Estimates, from a fitted model

# ML-estimated band-gap energy [electron volts]; ML-estimated elastic modulus [GPa]; ML-estimated formation enthalpy per atom [eV/atom]; ML-estimated melting point [kelvins]; ML-estimated modulus of compression [GPa]
P2₁ BaCr₂TeO₉ = 1.74 61 -1.96 1156 43.2
Ba₀.₉₉Zn₀.₀₁Au₂S₂ = 2.49 30.1 -0.99 1309 37.6
AgAl0.05Ga0.95O2 = 2.60 129 -1.50 1580 164
Zn₂In₀.₄Ga₀.₆AgTe₄ = 1.37 52 -0.43 1162 43.9
Na₈BaSnZn₃S₁₀ = 3.02 45.1 -1.24 1188 33.9
CdSbSCl₂ = 2.49 34.6 -0.85 750 31.4
P-1 TaYbMnO5 = 3.07 166 -3.10 1977 143
K₃PO₄ (TKP) = 6.10 42.4 -2.52 1310 38.9